Estimates from a network trained on simulations (not calculations):

Calculations on F$_{4}$IK [P2$_{1}$/m, No. 11] with ML-r2SCAN+rVV10 yield a shear modulus of 10 GPa.
With ML-r2SCAN+U, we obtain for Li$_{2}$MnO$_{6}$ [R$\bar{3}$, No. 148] a bulk modulus of 71 GPa.
With ML-r²SCAN, we obtain for ZnIr [P3m1] a formation energy of -0.2 eV per atom.
Calculations on the TiTe$_{2}$–1L Bi$_{2}$Te$_{3}$ interface with ML-r2SCAN+rVV10 yield a unrelaxed work of separation of 0.3 J/m².